Machine-learning estimates for materials that may not exist

ML-r2SCAN+rVV10 run on R-3m NaScO2(10-11) covered by Cmcm CaPtO3(110) finished: shortest nearest-neighbour distance across the interface = 2.01 angstrom
ML-r2SCAN+rVV10 run on R-3m MgCN2(01-12) covered by P4/mbm V3B2(100) finished: shortest nearest-neighbour distance across the interface = 1.99 angstrom
ML-r2SCAN+rVV10 run on P-6m2 WC(11-20) covered by P-6m2 LiPd(10-10) finished: shortest nearest-neighbour distance across the interface = 2.04 angstrom
ML-r2SCAN+rVV10 run on Fd-3m LaMg2(111) on P3121 AlAsO4(01-12) finished: shortest nearest-neighbour distance across the interface = 1.99 angstrom
ML-r2SCAN+rVV10 run on Cm InGa3N4(010) [wurtzite (11-20)] covered by R-3c Cr2O3(0001) finished: shortest nearest-neighbour distance across the interface = 1.97 angstrom
ML-r2SCAN+rVV10 run on F-43m AlAs(110) covered by P3_121 BeF2(10-11) finished: shortest nearest-neighbour distance across the interface = 1.79 angstrom
ML-r2SCAN+rVV10 run on Pnma Sb2S3(100) covered by I222 Ag2BaSnSe4(100) finished: shortest nearest-neighbour distance across the interface = 2.86 angstrom
ML-r2SCAN+rVV10 run on P63/mmc MoTe2(0001) on P-3m1 CaCd2As2(0001) finished: shortest nearest-neighbour distance across the interface = 3.11 angstrom
ML-r2SCAN+rVV10 run on Fm-3m Au(111) covered by P3_121 BaZnO2(01-12), coincidence cell 3 finished: shortest nearest-neighbour distance across the interface = 2.18 angstrom
ML-r2SCAN+rVV10 run on P3121 BiPO4(10-10) on P6322 Ni3N(0001) finished: shortest nearest-neighbour distance across the interface = 1.92 angstrom
ML-r2SCAN+rVV10 run on Pmn2_1 Cu2ZnSiS4(110) covered by P4/nmm PbBrF(001) finished: shortest nearest-neighbour distance across the interface = 2.78 angstrom
ML-r2SCAN+rVV10 run on Pnma MgB4(101) covered by I4/mcm Hf2Si(001) finished: shortest nearest-neighbour distance across the interface = 2.29 angstrom
ML-r2SCAN+rVV10 run on Pm-3m SrTiO3(100) covered by Pm-3m K3AuO(110) finished: shortest nearest-neighbour distance across the interface = 2.01 angstrom
ML-r2SCAN+rVV10 run on P4_2/mnm TiO2(110) covered by Pm-3m CuAu3(100) finished: shortest nearest-neighbour distance across the interface = 2.00 angstrom
ML-r2SCAN+rVV10 run on I-42d AgGaS2(101) covered by Fm-3m KH(100) finished: shortest nearest-neighbour distance across the interface = 1.63 angstrom
ML-r2SCAN+rVV10 run on Fm-3m CeO2(110) on P63/mmc Mg3BN3(10-10) finished: shortest nearest-neighbour distance across the interface = 2.00 angstrom
ML-r2SCAN+rVV10 run on Fm-3m PbSe(110) on Fm-3m ThP(100) finished: shortest nearest-neighbour distance across the interface = 2.93 angstrom
ML-r2SCAN+rVV10 run on R3c ZnSnO3(11-20) covered by Fm-3m KH(110) finished: shortest nearest-neighbour distance across the interface = 1.71 angstrom
ML-r2SCAN+rVV10 run on Pmc21 AlInN2(100) [wurtzite (11-20)] on I-4 Ni3P(110) finished: shortest nearest-neighbour distance across the interface = 1.84 angstrom
ML-r2SCAN+rVV10 run on I-42d AgGaS2(101) covered by I4/mmm La2O2Te(101) finished: shortest nearest-neighbour distance across the interface = 2.02 angstrom
ML-r2SCAN+rVV10 run on Pnma SrNbO3(100) on I41/amd HfSiO4(110) finished: shortest nearest-neighbour distance across the interface = 2.04 angstrom
ML-r2SCAN+rVV10 run on F-43m CdS(110) covered by R-3m KNdTe2(0001) finished: shortest nearest-neighbour distance across the interface = 3.14 angstrom
ML-r2SCAN+rVV10 run on I4/mmm Rb2HgO2(001) on R-3m NaInS2(10-14) finished: shortest nearest-neighbour distance across the interface = 2.40 angstrom
ML-r2SCAN+rVV10 run on F-43m GaP(110) on I-42d CuInSe2(101) finished: shortest nearest-neighbour distance across the interface = 2.26 angstrom